Surrogate-model predictions

2H-MoS$_{2}$ [#194], scandium–vacancy defect pair ($\mathrm{Sc_{Mo}}$–$\mathrm{v_{Mo}}$) by surrogate HSE06 (remark: shallow levels aren't counted) → acceptor ionization energy (0/-1) 0.01 eV
monoclinic Ga$_{2}$O$_{3}$, rhenium–oxygen defect pair ($\mathrm{Re_{Ga}}$–$\mathrm{O_{i}}$) by estimated HSE06 (remark: shallow levels aren't counted) → (+1/0) level relative to the valence band maximum 2.76 eV
α-Al$_{2}$O$_{3}$, iron–beryllium defect pair ($\mathrm{Fe_{Al}}$–$\mathrm{Be_{i}}$) by ML-estimated HSE06 (remark: shallow levels aren't counted) → acceptor ionization energy (0/-1) 6.44 eV
sinoite (Si$_{2}$N$_{2}$O), carbon–titanium defect pair ($\mathrm{C_{N}}$–$\mathrm{Ti_{Si}}$) by ML-estimated HSE06 (remark: shallow levels aren't counted) → (-2/-3) level relative to the valence band maximum 6.49 eV